Predictions of a model fitted to DFT for possibly hypothetical materials.

Task: estimate the ML-r2SCAN shifted to the HSE06 gap result for Nb6YLaS12 in P-1, No. 2.
Answer: long-wavelength index of refraction 3.49

Q: What does ML-r2SCAN+SOC give for K2USeO7 in P21/c?
A: The valence-band linear Rashba/Dresselhaus spin-splitting coefficient is 0.0000 eV Å.

Task: estimate the ML-r2SCAN+rVV10 with HSE06 band edges result for YGe3(010) on an AlGaAs2(112) [zincblende (110)] substrate, fit 2 (remark: this method failed a lab check).
Answer: hole injection barrier 0.73 eV

Task: estimate the ML-r2SCAN+rVV10 result for Mn6CuSn3S13 in Fd-3m (remark: probably metallic, and in good metals electrons carry most of the heat).
Answer: minimal lattice thermal conductivity (k_min) 0.760 W m⁻¹ K⁻¹

Q: What does ML-r²SCAN give for Zn9Ag2Ca in R-3m, No. 166?
A: The resistivity × MFP along the best axis is 20.9 ×10⁻¹⁶ Ω m².

Q: What does ML-r2SCAN+rVV10 shifted to the HSE06 gap give for S16H16O5 in P21?
A: The zero-frequency electronic birefringence Δn(0) is 0.128.

Task: estimate the ML-HSE result for Ga2MnCaF12 in Fm-3m, No. 225.
Answer: refractive index n 1.455

Task: estimate the ML-r²SCAN result for NbRh5In4 in P4/mmm.
Answer: minimum unscreened plasma energy over polarizations 4.12 eV